Predictions of a model fitted to DFT.

When GaPO3Se (space group P1, triclinic) is calculated with ML-DFT (r2SCAN), the high-frequency dielectric constant ε_∞ (r2SCAN) is 3.22.

We ran ML-hybrid DFT (HSE06) on OsW4Te11O48 (space group P-1) and found that its optical dielectric constant is 4.84.

We ran ML-hybrid DFT (HSE06) on Cu2PtI2Cl4 (space group I2_12_12_1, orthorhombic) and found that its optical dielectric constant is 4.86.

When KSbTe2 (space group R-3m, rhombohedral) is calculated with ML-HSE06, on the structure from r2SCAN+rVV10, the optical dielectric constant ε_∞ calculated with HSE06 is 11.7.